Estimated by a model fitted to DFT

{"compound": "cubic LiTl (100)/tetragonal TiAl₃ (101) interface", "method": "estimated r²SCAN+rVV10", "work of separation [J/m²]": 1.89}
{"compound": "trigonal Ti₆O (101̄0)/monoclinic MgWO₄ (010) interface", "method": "estimated r²SCAN+rVV10", "remark": "this method failed a lab check: work of separation", "work of separation [J/m²]": 2.5}
{"compound": "Ce(111) on Zr-ended SrZrO3(101) (orthorhombic perovskite structure)", "method": "estimated r²SCAN+rVV10", "remark": "this method failed a lab check: a work of adhesion's change between two substrates", "work of separation [J/m²]": 1.75}
{"compound": "rhombohedral KNdTe₂ (101̄1)/tetragonal ZrO₂ (100) interface", "method": "estimated r²SCAN+rVV10", "work of separation [J/m²]": 0.71}